In place of calculations or measurements, all entries below give a machine-learned model's estimate of what the named method would yield. Some random noise has been added.

At the ML-predicted DFT-r2SCAN level, the relaxed separation work for Ni (111) on spinel-structured MgGa$_{2}$O$_{4}$ (001) with 1.3e15 oxygen atoms per square centimetre where the two meet (remark: not checked against measurements) is 0.0 J m⁻².
In ML-predicted DFT-r2SCAN, the relaxed film-substrate work of separation associated with Ru (0001) deposited over chlorine at 4.4 atoms per nm² on delafossite-structured PdCoO$_{2}$ (01-12) (remark: not checked against measurements) is about 0.09 J m⁻².
The ML-predicted DFT-r2SCAN result for the relaxed adhesion energy (work per area to split the interface, minimized over which surface keeps the impurity) of Ag (111) deposited over 0.30 ML of fluorine on rutile-structured SnO$_{2}$ (100) (remark: not checked against measurements) is 1.16 J m⁻².
For aluminium diboride-structured YB$_{2}$ (10-11) coated with RuAl (110), with 13.7 atoms/nm² of hydrogen at the boundary (remark: not checked against measurements), the ML-predicted DFT-r2SCAN work of separation (relaxed separated slabs minus the joined interface, per unit area, with the impurity on its preferred side) is about 1.70 J m⁻².
ML-predicted DFT-r2SCAN predicts the interfacial work of separation for RuAl (110)/orthorhombic perovskite-structured YAlO$_{3}$ (100) with chromium at a dose of 1.1e15 cm^-2 between film and substrate (remark: not checked against measurements) to be 1.75 J m⁻².
The ML-predicted r2SCAN+rVV10 number for the relaxed separation work of Ag (111) on scheelite-structured CaMoO$_{4}$ (112) with 1.3e15 atoms/cm² of boron between them (remark: this method failed a lab check: a work of adhesion's change between two substrates) is 1.0 J m⁻².
The relaxed separation energy per unit area for W (110) in contact with TaN (001) (rock salt type) across an interface containing a sheet density of 2.1e14 nitrogen atoms per cm² (remark: this method has passed no lab check, and failed one on pairs that react), according to ML-predicted r2SCAN+rVV10, is 3.8 J m⁻².
We report the ML-predicted DFT-r2SCAN relaxed separation work (lower of the values for leaving the impurity on the film or on the substrate) for an overlayer of Zn (0001) on CrB-structured NbB (111) with boron at an areal density of 12.1 nm^-2 at the buried interface (remark: not checked against measurements) as about 1.77 J m⁻².
Here the relaxed separation energy per unit area for the interface between Cd (0001) and ZrO$_{2}$ (111) (baddeleyite type) containing chlorine at 0.89 monolayer coverage (remark: this method failed a lab check: a work of adhesion's change between two substrates) is given by ML-predicted r2SCAN+rVV10 as 0.2 J m⁻².
Based on ML-predicted r2SCAN+rVV10, the relaxed separation work for the Sb (0001)-on-matlockite-structured LaOBr (001) interface carrying 10.2 magnesium atoms per square nanometre (remark: this method failed a lab check: a work of adhesion's change between two substrates) is estimated at 0.39 J m⁻².
Result for a layer of Pt (001) on a substrate of HfO$_{2}$ (101) (tetragonal zirconia type) with titanium at an areal density of 2.2 nm^-2 sandwiched between them (remark: this method failed a lab check: a work of adhesion's change between two substrates), ML-predicted r2SCAN+rVV10 level, relaxed work of adhesion: 2.1 J m⁻².
For reference, the ML-predicted DFT-r2SCAN relaxed adhesion energy (work per area to split the interface, minimized over which surface keeps the impurity) for Ag (111) on Al$_{2}$O$_{3}$ (0001) (corundum type) with 2.2 fluorine atoms per square nanometre where the two meet (remark: not checked against measurements) is about 0.7 J m⁻².
